Machine-learning estimates for real and hypothetical materials (not first-principles results)

Calculations on a SiC (110) [F-43m]/t-HfO2 (100) junction, coincidence cell 4 with ML-r2SCAN+rVV10 (remark: this method failed a lab check) yield an interfacial work of separation of 2.24 J/m^2. Calculations on orthorhombic CoCu2Mo13O39 (Pna21, no. 33) with ML-r2SCAN+U yield an electron effective mass m* of 2.11 mₑ. With ML-r2SCAN, we obtain for monoclinic Ra3SrSc2Ta2O12 (P21/m, no. 11) a formation energy of -3.44 eV atom⁻¹. Calculations on a (11-1)-oriented monoclinic YF3 surface (Cm, no. 8) with ML-r2SCAN yield a surface energy σ of 0.71 J/m^2. Calculations on amorphous BiGeTe (atomic ratio Bi:Ge:Te = 14:16:70) with ML-r2SCAN with HSE06's shift (remark: a learned potential made the glass; this method failed a lab check) yield a predicted Tauc optical gap of 0.63 eV. With ML-r2SCAN, we obtain for a largely disordered BeHf gate electrode on amorphous Al2O3, interfacial oxygen 4.5 nm⁻² (remark: a learned potential made the glass; this method failed a lab check) a Φ_m,eff of 3.49 eV. Calculations on K2MgSiAg2Se6 (I-4) with ML-r2SCAN+rVV10 yield a shear modulus G of 11.0 GPa. Calculations on a (010)-oriented orthorhombic Ni5Si surface (Amm2, no. 38) with ML-r2SCAN yield a surface energy σ of 2.25 J/m^2. With ML-r2SCAN, we obtain for a (102)-oriented tetragonal PtZn surface (P4/mmm, no. 123) a surface energy σ of 1.65 J/m^2. With ML-r2SCAN+D4, we obtain for TaNbNiO6 (P-3m1) a predicted band-gap energy of 2.32 eV. Calculations on alpha-Zn3V2O8 with ML-r2SCAN yield an isotopically pure average lattice thermal conductivity at 300 K (r2SCAN, BTE) of 3.3 W/(m K). With ML-r2SCAN, we obtain for a (01-11)-oriented trigonal Sn15SiS32 surface (P-3m1, no. 164) an ionization potential of 6.04 eV. With ML-r2SCAN+rVV10, we obtain for monoclinic Ti2PtS6 (C2/c, no. 15) a mean linear CTE at 300 K of 10.0 ppm/°C. Calculations on amorphous Ho0.7Co0.3O1.5 on 4H-SiC with ML-r2SCAN with hybrid band edges (remark: a learned potential made the glass; this method failed a lab check; 4f levels left out) yield an electron injection barrier of -0.04 eV. Calculations on Ba8Rh2Pd (C2/m) with ML-PBEsol yield a shear modulus G of 6.2 GPa. With ML-r2SCAN, we obtain for a neutral Sc vacancy (V_Sc) in hexagonal YScO3 (P63cm, no. 185) (Sc-rich growth conditions) an energy of formation of 13.34 eV.